A fitted model's guesses.

Calculations on MgMoF₆ (Aea2) with ML-r2SCAN+U yield a mean electron effective mass of 18.3 electron masses.
With ML-r2SCAN+rVV10, we obtain for K3Y3PaS8 (R-3m) a mean electron effective mass of 0.87 electron masses.
With ML-r2SCAN, we obtain for CaLu₂Si₃O₁₀ (P2₁/m) a mean electron effective mass of 0.48 electron masses.
Calculations on FeCuSc2S4 (I-4) with ML-r2SCAN yield a mean electron effective mass of 2.30 electron masses.
Calculations on Li₂Be₂Cd₂Fe₃AgS₁₀ (Pmm2) with ML-r2SCAN, without spin-orbit coupling, over all directions yield a mean electron effective mass of 6.0 electron masses.
Calculations on BiOCl (P21/c) with ML-r2SCAN yield a mean electron effective mass of 0.60 electron masses.
Calculations on monoclinic Y₂WO₆ with ML-r2SCAN yield a mean electron effective mass of 5.5 electron masses.
Calculations on K₃NaSn₂O₆ (C2/m) with ML-r2SCAN yield a mean electron effective mass of 0.38 electron masses.
With ML-r2SCAN, we obtain for Ba₂Co₂O₅ (P2₁) a mean electron effective mass of 21.5 electron masses.
Calculations on C17H13BrHf4O2S (P-1) with ML-r2SCAN+rVV10 yield a mean electron effective mass of 6.1 electron masses.
With ML-r2SCAN+rVV10, we obtain for C₆H₉PO₃ (Pca2₁) a mean electron effective mass of 4.2 electron masses.
Calculations on RbTl2CrF6 (Fm-3m) with ML-r2SCAN+U yield a mean electron effective mass of 0.72 electron masses.
With ML-r2SCAN+rVV10, we obtain for Sr3Mg2CdSb3Br3 (R-3m) a mean electron effective mass of 0.32 electron masses.
With ML-r2SCAN, we obtain for Mg₁₂CuNi₂O₁₅ (Pnnm) a mean electron effective mass of 6.0 electron masses.
Calculations on K₃TaAgSb₃O₁₂ (Cmcm) with ML-r2SCAN yield a mean electron effective mass of 0.40 electron masses.
Calculations on Al₂Zr₅O₁₃ (P2/m) with ML-r2SCAN+U yield a mean electron effective mass of 1.44 electron masses.
Calculations on Li₂SrSnS₄ (I4̄2m) with ML-r2SCAN yield a mean electron effective mass of 0.57 electron masses.
Calculations on Ag₂ZnIn₂S₅ (Cm) with ML-r2SCAN yield a mean electron effective mass of 0.155 electron masses.
Calculations on CsSrMnCl₅ (C2/c) with ML-r2SCAN+U+rVV10 yield a mean electron effective mass of 0.59 electron masses.
With ML-r2SCAN+rVV10, we obtain for Al₄CON₂ (I4̄2m) a mean electron effective mass of 0.37 electron masses.
Calculations on Zn₄TeSe₃ (Pmm2) with ML-r2SCAN+rVV10 yield a mean electron effective mass of 0.135 electron masses.
With ML-r2SCAN, we obtain for Rb2AcReN4 (Pmn21) a mean electron effective mass of 1.29 electron masses.
Calculations on BaSr3Si2 (Pmc21) with ML-r2SCAN yield a mean electron effective mass of 0.249 electron masses.
With ML-r2SCAN, without spin-orbit coupling, over all directions, we obtain for LuIn(BO₃)₂ (R3̄) a mean electron effective mass of 0.55 electron masses.
With ML-r2SCAN+rVV10, we obtain for Na₂Y₂PuS₆ (C2/m) a mean electron effective mass of 11.9 electron masses.
Calculations on NaV13S18 (P-1) with ML-r2SCAN+U yield a mean electron effective mass of 6.8 electron masses.
With ML-r2SCAN, we obtain for Ag₂B₂OS₃ (C2) a mean electron effective mass of 0.34 electron masses.
With ML-r2SCAN+rVV10, we obtain for LiAuCl₂ (C2/m) a mean electron effective mass of 0.57 electron masses.
Calculations on TlCrScO₆ (C2) with ML-r2SCAN yield a mean electron effective mass of 3.1 electron masses.
With ML-r2SCAN, we obtain for Co₃InSnSe₂ (R3̄m) a mean electron effective mass of 1.98 electron masses.
Calculations on BaGeSe₃ (P2₁/c) with ML-r2SCAN+rVV10 yield a mean electron effective mass of 0.94 electron masses.
With ML-r2SCAN+rVV10, we obtain for C₁₆H₁₈N₂O (P1̄) a mean electron effective mass of 5.9 electron masses.